Machine-learning estimates, not calculations

Crystal & Theory & Remark & Work of separation [J/m^2] \\
\hline
Ti2GaN(0001)/RbCl(110) interface & ML-predicted r2SCAN+rVV10 & this method failed a lab check: work of separation & 0.4 \\